| formula | symmetry | functional | mean electron effective mass [m_e] |
|---|---|---|---|
| Mg2Cd3ZnO6 | C2/m | ML-r2SCAN | 0.238 |
| Cl₆KNpTl | P-31c, No. 163 | ML-r2SCAN+U+rVV10 | 37 |
| C₃₂H₁₈F₄ | P-1, No. 2 | ML-r2SCAN+rVV10 | 3.5 |
| Br₆PuTeTl | P-1, No. 2 | ML-r2SCAN+rVV10 | 13.6 |
| La₂O₅Sr₂ | Pnma, No. 62 | ML-HSE06 with spin-orbit coupling where it matters, over all directions | 0.64 |
| Au₃InMg₂N₈Sn₂ | P-1, No. 2 | ML-r2SCAN+rVV10 | 0.29 |
| Ba₂BrGdO₃ | P-1, No. 2 | ML-r2SCAN | 0.62 |
| Mg₂Mo₃O₂₄W₆Zn₄ | P2, No. 3 | ML-r2SCAN+U | 4.3 |
| Lu₂MnO₂Se₂ | P-4m2, No. 115 | ML-r2SCAN | 1.83 |
| O₈Se₂SrW | P-3, No. 147 | ML-r2SCAN+U | 2.9 |
| B₂BaO₆Zr | P-1, No. 2 | ML-r2SCAN+rVV10 | 1.89 |
| BaNb2Xe5F22 | Fmmm | ML-r2SCAN | 2.05 |
| Ca₂Cl₂F₄Ru | C2/m, No. 12 | ML-r2SCAN+rVV10 | 3.1 |
| Rb2HgS2 | Pbam | ML-r2SCAN+rVV10 | 0.56 |
| O₈Pt₂Sr₃Te | C2/m, No. 12 | ML-r2SCAN+U | 1.28 |
| AuClH₂₀I₁₁N₂ | C2/c, No. 15 | ML-r2SCAN+rVV10 | 1.31 |
| GaNdO₄ | I4₁/amd, No. 141 | ML-r2SCAN+U | 0.83 |
| BaCoSrTe₃ | Pnma, No. 62 | ML-r2SCAN+rVV10 | 3.5 |
| Br₂Pm₂Si | P-3m1, No. 164 | ML-r2SCAN+rVV10 | 0.32 |
| Cs6AlRe5O22 | Cc | ML-r2SCAN | 17.6 |
| K18Ca2ZnO12 | P-1 | ML-r2SCAN | 0.48 |
| Ba3AlV3O12 | Cm | ML-r2SCAN | 7.7 |
| C₁₉H₁₅BrO₂ | P-1, No. 2 | ML-r2SCAN+rVV10 | 7.1 |
| BiMnO₆SbSr | Pc, No. 7 | ML-r2SCAN+U | 1.23 |
| Cs3KPo2O6 | P-3m1 | ML-r2SCAN+rVV10 | 1.58 |
| C₁₈H₁₃ClN₂O | P-1, No. 2 | ML-r2SCAN+rVV10 | 6.5 |
| FeAlTiO5 | Cm | ML-r2SCAN | 8.3 |
| Ge₃K₅Li₅Se₆Te₄ | Pm, No. 6 | ML-r2SCAN+rVV10 | 0.62 |
| Li2CuTiO4 | C2/m | ML-r2SCAN+U | 3.1 |
| Ba7Sn9O24 | R3m | ML-r2SCAN | 0.34 |
| CuH₁₂Mn₈N₆O₆ | P-1, No. 2 | ML-r2SCAN+rVV10 | 5.9 |
| AgPbPS4 | Cc | ML-r2SCAN+rVV10 | 0.80 |